Estimates from a network trained on simulations for possibly hypothetical materials (not calculations)

## Ca4Ge8Se9S3 (Cm)
ML-r2SCAN+rVV10 results
remark: without LO-TO splitting
highest optical phonon frequency at Γ: 315 1/cm